Estimated by a model fitted to DFT

{"formula": "P-3m1 HfTe2(0001) on P-3m1 Ag2F(10-10)", "xc": "surrogate r2SCAN+rVV10", "work of separation W_sep [J m-2]": 0.66}
{"formula": "RuAl(110)/GdSb(100)", "xc": "surrogate r2SCAN+rVV10", "work of separation W_sep [J m-2]": 2.43}
{"formula": "KHgF3(100)/GdNbO4(110)", "xc": "surrogate r2SCAN+rVV10", "work of separation W_sep [J m-2]": 1.63}
{"formula": "P42/nmc Nb4O5(100) on Cmcm Y3Ge4(001)", "xc": "surrogate r2SCAN+rVV10", "work of separation W_sep [J m-2]": 2.58}